Estimates, from a fitted model

ML-estimated forbidden gap [eV]
BeGeAs2 = 1.44
Ba2As2O5 (P21) = 3.55
Bi2CuS4 = 0.53
NaB3 = 1.96
K2V2.85Zr0.15O8 = 1.83
Ag1.1Ba6Sn5.9S16 = 1.81
OP2Zr2 (P6_3/mmc) = 0.87
Ba2ScSbS5 = 2.10
La0.2Ga0.8Se = 1.89
Sn0.5Ge0.5S = 1.37
AsDyS4 = 2.38
Zn0.57Ba0.43Se = 2.48
C2B8H7S = 4.33
Pb0.9Sr0.1S = 0.91
Mg3TeBi2O9 = 3.02
Ag2CdS4Si = 2.72
Sb2Se2.61S0.39 = 1.19
GdGa0.38Fe0.62O3 (Pnma) = 2.35
Ga2SnSiTe6 = 0.91
As2Ga = 0.91
AlSe0.4Te0.6 = 2.04
NiO6SSr2 (I4/m) = 3.99
Zn0.99Cd0.01Te = 2.26
Ag2MgS4Si = 3.27
H9ReSr = 3.73
AsKSe4Sr = 1.97
Sb1.99Sn0.01Te2Se = 0.35
BaCdGeSe4 = 2.55
Eu0.37Ca0.63Cd2P2 = 1.34
CuGa0.6Cr0.4O2 = 2.86
HgMoSe3 = 0.85
La0.864Y0.096FeO3 = 2.19